Learned estimates of DFT results for materials that may not exist (not first-principles results)

Calculations on tetragonal Sr₂Nb₅O₉(001) with a cubic Pd₃Sn(110) overlayer with ML-r²SCAN+rVV10 (remark: this method failed a lab check) yield a work of separation of 1.86 J/m². With ML-r²SCAN+rVV10, we obtain for tetragonal CdSnP₂(110) with a cubic CsCl(110) overlayer (remark: this method failed a lab check) a work of separation of 0.38 J/m². Calculations on Fm-3m TiN(100) on P42/mnm FeGa3(101), fit 2 with ML-r²SCAN+rVV10 (remark: this method failed a lab check) yield a work of separation of 1.67 J/m². Calculations on MgTe(101̄1) [P6̄m2] with a cubic FeCo(110) overlayer with ML-r²SCAN+rVV10 (remark: this method failed a lab check) yield a work of separation of 1.47 J/m². Calculations on cubic InP(100) with a half-Heusler VFeSb(110) overlayer, fit 2 with ML-r²SCAN+rVV10 (remark: this method failed a lab check) yield a work of separation of 2.37 J/m². Calculations on cubic NbO(100) with a cubic Na₂S(110) overlayer with ML-r²SCAN+rVV10 (remark: this method failed a lab check) yield a work of separation of 1.26 J/m². With ML-r²SCAN+rVV10, we obtain for rhombohedral NaScO₂(101̄4) with an orthorhombic TiSi(210) overlayer (remark: this method failed a lab check) a work of separation of 0.97 J/m². With ML-r²SCAN+rVV10, we obtain for tetragonal TiAl(101) with a tetragonal Ti₂N(110) overlayer (remark: this method failed a lab check) a work of separation of 3.40 J/m².